Machine-learning estimates, not calculations

[ML-r²SCAN+rVV10] Be(0001) on TiO2(101) (anatase structure) (remark: this method failed a lab check: a work of adhesion's change between two substrates): work of separation = 0.9 J/m²
[ML-r²SCAN+rVV10] P312 SrGeTeO6(11-22) on R-3m Sb2Te3(0001): work of separation = 0.32 J/m²
[ML-r²SCAN+rVV10] Zr3AlN(001) on Nb3B4(101): work of separation = 3.69 J/m²
[ML-r²SCAN+rVV10] CuInO2(01-12) on CaPtO3(001): work of separation = 1.61 J/m²
[ML-r²SCAN+rVV10] Fm-3m Ir(110) on P-3m1 Ge2Sb2Te5(0001) (remark: this method failed a lab check: work of separation): work of separation = 2.13 J/m²
[ML-r²SCAN+rVV10] Pt2Ge(10-11) on Ni3Ge(100): work of separation = 4.16 J/m²
[ML-r²SCAN+rVV10] YGe(001) on KBr(110) (remark: this method failed a lab check: work of separation): work of separation = 0.53 J/m²
[ML-r²SCAN+rVV10] FePt(101) on CuGaO2(11-20) (remark: this method failed a lab check: work of separation): work of separation = 1.5 J/m²
[ML-r²SCAN+rVV10] ScVO4(101) on hexagonal MoTe2(0001): work of separation = 0.36 J/m²
[ML-r²SCAN+rVV10] Zr3AlN(021) on Sr2PdO3(001) (remark: this method failed a lab check: work of separation): work of separation = 1.69 J/m²
[ML-r²SCAN+rVV10] PdSb2(100) on LaZn(111): work of separation = 2.2 J/m²
[ML-r²SCAN+rVV10] Si-terminated La2SiO5(010) (X1 oxyorthosilicate type) with a Cu(001) overlayer (remark: this method failed a lab check: a work of adhesion's change between two substrates): work of separation = 0.92 J/m²